Estimated by a model fitted to DFT

Calculations on migration of the Cl_Si–V_Si pair in C1 Si1 [No. 186] (4H, charge state +1) with ML-estimated HSE yield a migration barrier of 5.9 eV.
Calculations on interstitial B diffusion in O3 Sc2 [No. 206] (bixbyite, charge state -1) with ML-estimated r²SCAN yield a migration barrier of 1.68 eV.
Calculations on migration of the Cd_Si–V_Si pair in Ni1 Si2 [No. 225] (fluorite-type) with estimated r²SCAN yield a migration barrier of 1.86 eV.
With estimated r²SCAN, we obtain for Ti migration by the interstitial mechanism in InP [F-43m] (zinc-blende, charge +3) a migration barrier of 1.6 eV.
With ML-r²SCAN, we obtain for P migration by the vacancy mechanism in Rh [Fm-3m] (fcc, on Rh's site, paired with a vacancy of Rh) a migration barrier of 1.25 eV.
With ML-estimated r²SCAN, we obtain for migration of the La_B–V_B pair in As1 B1 [No. 216] (zinc-blende, charge state +3) a migration barrier of 4.01 eV.
Calculations on interstitial Ta diffusion in Ga1 In1 O4 Zn1 [No. 10] (ordered crystalline, charge state +3) with ML-estimated HSE yield a migration barrier of 1.16 eV.
Calculations on migration of the In_Si–V_Si pair in Si [No. 227] (diamond-cubic, charge state +1) with ML-estimated r²SCAN yield a migration barrier of 2.1 eV.